formula  symmetry  method  remark  result
LuNi2GeSi(116) surface  I4mm, No. 107  ML-RPBE  -  carbon adsorption energy calculated with the RPBE functional 2.56 eV
glassy Si19C63H18 (density 2.944 g/cm³)  -  ML-r2SCAN+rVV10  a learned potential made the glass  formation energy per atom 0.42 eV atom⁻¹
Ga2AlSb3(001) surface  I-4m2, No. 119  ML-r2SCAN  -  ionization energy 4.82 eV
SrCaOS  R3m, No. 160  ML-r2SCAN+rVV10  without LO-TO splitting  highest Γ-point phonon frequency 398 cm-1
SnPt4Rh3Na8  R-3m  ML-r2SCAN  -  bulk modulus 68 GPa
glassy Ge20As36Se16S28  -  ML-HSE06  a learned potential made the glass  estimated band gap excluding tail states 2.12 eV
cadmium hydroxide bromide (Cd(OH)Br)  P-3m1, No. 164  ML-r2SCAN+rVV10, averaged at 300 K  -  mean hole effective mass mh* 1.65 m_e
Ba3MgRu2O9  P-3m1  ML-r2SCAN+rVV10  -  ΔEf -2.40 eV atom⁻¹
Er2Pt contact to AlGaN2(10-10)  -  ML-r2SCAN with HSE06 band edges  this method failed a lab check; 4f levels left out  n-type SBH 1.79 eV
Al7W12MoO48  P1, No. 1  ML-HSE06  -  estimated bandgap energy 2.91 eV
CoRu3Sn4(011) surface  Pm, No. 6  ML-RPBE  -  RPBE adsorption energy of OH -0.16 eV
glassy Ge29Te52S19  -  ML-r2SCAN+rVV10  a learned potential made the glass  formation energy per atom -0.03 eV atom⁻¹